Machine-learning estimates, not calculations

When the Ti2AlC(0001) (P63/mmc)/BaO2(110) (I4/mmm) interface is calculated with estimated r2SCAN+rVV10 (remark: this method failed a lab check: work of separation), the separation work is 6.37 J/m². We ran estimated r2SCAN+rVV10 on the Zr5Te6(10-11) (P-3m1)/KNbO3(010) (Amm2) interface (remark: this method failed a lab check: work of separation) and found that its separation work is 0.91 J/m². We ran estimated r2SCAN+rVV10 on the HfSi2(010) (Cmcm)/LiPb(10-11) (R-3m) interface and found that its separation work is 2.32 J/m². We ran estimated r2SCAN+rVV10 on the VNi3(001) (I4/mmm)/NaH(100) (Fm-3m) interface (remark: this method failed a lab check: work of separation) and found that its separation work is 1.53 J/m². When YTaO4(−111) (M′-fergusonite structure) covered by Re(0001) is calculated with estimated r2SCAN+rVV10 (remark: this method failed a lab check: a work of adhesion's change between two substrates), the ideal work of separation (W_sep) is 1.5 J/m². We ran estimated r2SCAN+rVV10 on the CaZn2As2(0001) (P-3m1)/InN(0001)B (P63mc) interface and found that its separation work is 2 J/m². We ran estimated r2SCAN+rVV10 on P63/mmc Nd(0001) on Pnma NiSi(001) and found that its separation work is 3.2 J/m². We ran estimated r2SCAN+rVV10 on the ErMg(100) (Pm-3m)/NdCd(110) (Pm-3m) interface and found that its separation work is 2.04 J/m². When the PaN(100) (Fm-3m)/HfTe2(0001) (P-3m1) interface is calculated with estimated r2SCAN+rVV10, the separation work is 1.44 J/m². When the NdOCl(001) (P4/nmm)/TiCoSb(110) (F-43m) interface is calculated with estimated r2SCAN+rVV10, the separation work is 0.63 J/m². When the ScNi2(100) (Fd-3m)/Ni3Si(100) (Pm-3m) interface is calculated with estimated r2SCAN+rVV10, the separation work is 4.68 J/m². When Os(0001) on TaB(101) (CrB structure) is calculated with estimated r2SCAN+rVV10 (remark: this method has passed no lab check, and failed one on pairs that react), the ideal work of separation (W_sep) is 5.21 J/m². When NiSi(011) (MnP structure) covered by Be(0001) is calculated with estimated r2SCAN+rVV10 (remark: this method has passed no lab check, and failed one on pairs that react), the ideal work of separation (W_sep) is 2.72 J/m². We ran estimated r2SCAN+rVV10 on Fm-3m LaBi(100) on Cmcm TiSi2(021) and found that its separation work is 1.3 J/m². When the Nb4N5(100) (I4/m)/MoB(001) (I41/amd) interface is calculated with estimated r2SCAN+rVV10, the separation work is 2.72 J/m². We ran estimated r2SCAN+rVV10 on the PtSn2(111) (Fm-3m)/ScRh3(110) (Pm-3m) interface and found that its separation work is 3.25 J/m². When Fm-3m CoSi2(111) on I4/mcm Hf2Si(101) is calculated with estimated r2SCAN+rVV10, the separation work is 3.64 J/m². When the SrBr2(001) (P4/n)/CsAu(100) (Pm-3m) interface is calculated with estimated r2SCAN+rVV10, the separation work is 0.52 J/m². When the PdCoO2(01-12) (R-3m)/SiC(110) (F-43m) interface is calculated with estimated r2SCAN+rVV10 (remark: this method failed a lab check: work of separation), the separation work is 2.66 J/m². When the Ni3N(0001) (P6322)/BaTe3(100) (P-421m) interface is calculated with estimated r2SCAN+rVV10 (remark: this method failed a lab check: work of separation), the separation work is 2.34 J/m². We ran estimated r2SCAN+rVV10 on the TbTe(100) (Fm-3m)/TiAlN2(001) (P4/mmm) [rock salt (100)] interface and found that its separation work is 1.06 J/m². When the NbB(010) (Cmcm)/Zr(0001) (P63/mmc) interface is calculated with estimated r2SCAN+rVV10, the separation work is 4.45 J/m². We ran estimated r2SCAN+rVV10 on the ZnP2(001) (P43212)/AlAs(100) (F-43m) interface and found that its separation work is 1.01 J/m². When the LaMg(110) (Pm-3m)/YPtSb(110) (F-43m) interface is calculated with estimated r2SCAN+rVV10 (remark: this method failed a lab check: work of separation), the separation work is 1.93 J/m².